Approximate values: calculated results with some random noise added.

With the approximate HSE06 functional, the (+/0) level relative to the valence band maximum for Y on Al's site next to Zn on Al's site in alpha-Al2O3 (R-3c) works out to about 0.18 eV.
For the In₀.₂₅Ga₀.₇₅As/GaAs(001) heterojunction with an interfacial Cu interstitial (1.56×10¹⁴ per cm²), the interfacial segregation energy relative to bulk GaAs at the approximate HSE06 level of theory is about -0.11 eV.
Next is a hexagonal silicon nitride (0001)/trigonal tin diselenide (0001) heterostructure, where approximate r2SCAN+rVV10 with HSE06 band edges puts the conduction-band edge of Si₃N₄ above that of SnSe₂ at about 4.20 eV.
Method: approximate r²SCAN; property: (2-/3-) level relative to the valence band maximum; structure: the W–vacancy complex (W_Hf–V_Zr) in monoclinic HfZrO₄ (Pc, #7, an ordered alloy) (remark: a level of W_Hf–v_Zr may be missing); value: about 3.5 eV.
The short answer is that the approximate r²SCAN highest TS energy among impurity hops for vacancy-mediated Mo diffusion on the W sublattice in W is 1.8 eV.
Estimated highest TS energy among impurity hops for vacancy-mediated Te diffusion on the Si sublattice in Si (neutral charge state, unpaired electrons: 2) (remark: If the spin changes on the way, to 0 unpaired electrons, the barrier in r2SCAN could be as low as 1.95 eV; If the spin changes on the way, to 0 unpaired electrons, the barrier in HSE06 could be as low as 1.97 eV) (approximate r²SCAN): 0.8 eV.
The approximate HSE06 prediction for the association energy (EF at the VBM, isolated defects minus complex) of the Be–Hf complex (Be_Al–Hf_Al) in AlN is about 0.4 eV.
The approximate r2SCAN+rVV10 functional places the unrelaxed work of adhesion for the 1L-GaSe/Pt₃Sn (111) interface at 0.9 J/m2.
Turning to a zinc divacancy (V_Zn–V_Zn) in ZnO (remark: v_Zn–v_Zn(-4) may not be converged), the approximate HSE06 association energy (EF at the CBM, isolated defects minus complex) amounts to about -2.02 eV.
The entry for Y on Al's site next to a vacancy of O in α-Al2O3 (R-3c) records the approximate HSE06 (-/2-) level relative to the valence band maximum as 7.74 eV.
The lowest energy found relative to the nearest-neighbour configuration for defects 4.4 Å apart in charge state 0 that approximate r²SCAN assigns to the Al–S complex (Al_Ga–S_O) in beta-Ga₂O₃ is -0.2 eV.
For the Si–vacancy complex (Si_C–V_C) in 4H-SiC (remark: Si_C–v_C can rearrange into a lower defect), the approximate HSE06 (+/0) level relative to the valence band maximum is about 1.2 eV.
We consider vacancy-mediated Si diffusion on the In sublattice in InP (2- charge state), for which the approximate r²SCAN highest TS energy among impurity hops is about 3.01 eV.
The unrelaxed W_sep obtained with approximate r²SCAN for the V₃Pt/amorphous hafnium silicate interface (remark: a learned potential made the glass) is about 1.85 J/m2.
With the approximate HSE06 functional, the metastable (0/-) level's depth below the conduction band minimum for a vacancy of Sc next to interstitial H in cubic Sc2O3 (Ia-3) works out to 4.0 eV.
With approximate r2SCAN+rVV10 with HSE06 band edges, the valence-band edge of PtTe₂ above that of WTe₂ for WTe2 on PtTe2 (remark: this method failed a lab check: barrier for holes) is about -0.1 eV.
In the case of Cd on In's site next to O on P's site in zinc-blende InP (F-43m), the association energy (neutral defects, isolated defects minus complex) from approximate HSE06 is about 1.88 eV.
